Read every value below as a machine-learned estimate of what the stated method would give, not as a calculation or measurement. Some random noise has been added.

Evaluating the relaxed adhesion energy (work per area to split the interface, minimized over which surface keeps the impurity) for the Ag(001)/HfSi(111) (FeB structure) junction incorporating 10.4 atoms of Zr per square nanometre (remark: not checked against measurements) with estimated DFT-r2SCAN gives about 2.4 J/m².
In the case of Al(111) bonded to N-terminated Ti3AlN(001) (antiperovskite structure) with a sheet density of 1.2e15 C atoms per cm² in between (remark: this method has passed no lab check, and failed one on pairs that react), the relaxed work of adhesion from estimated r²SCAN+rVV10 is about 1.6 J/m².
Applied to the Co(0001)/SiO2(0001) (quartz structure) interface with Cl at 8.1 atoms per nm² (remark: not checked against measurements), estimated DFT-r2SCAN gives the work of separation after relaxation as about 0.1 J/m².
According to estimated DFT-r2SCAN, the relaxed work of adhesion for the Cu(111)/V2O5(001) (shcherbinaite structure) boundary decorated with Zr at an areal density of 11.0 nm^-2 (remark: not checked against measurements) equals 2.3 J/m².
In this work, the relaxed work of separation (impurity left on the energetically preferred surface) for Ag(111) bonded to N-terminated Ta2N(-12-11) (ε-Fe2N structure) with P impurities at 1.1e15 cm⁻² in between (remark: not checked against measurements) at the estimated DFT-r2SCAN level is about 1.07 J/m².
Here the impurity-modified work of separation for Ti(0001) in contact with Ti-terminated Ti5Si3(10-11) (Mn5Si3 structure) across an interface containing Cl at an areal density of 6.6 nm^-2 (remark: not checked against measurements) is given by estimated DFT-r2SCAN as 0.9 J/m².
If estimated DFT-r2SCAN is used for Ag(001) on TiSi2(111) (C49 structure) with 2.9e14 S atoms per square centimetre where the two meet (remark: not checked against measurements), the resulting relaxed separation work (lower of the values for leaving the impurity on the film or on the substrate) is 0.9 J/m².
